Approximate values from a learned model (not first-principles results)

Compound; Space group; Theory; Estimated E_gap [eV]
LiGa(SO4)2; C2/m; ML-HSE06; 6.64